Cr (110)/Sb2Te3 monolayer | ML-r2SCAN+rVV10 | unrelaxed work of separation W_sep 3.34 J/m^2
monolayer TiS3 on Co(0001) | ML-r2SCAN+rVV10 | unrelaxed work of separation W_sep 2.47 J/m^2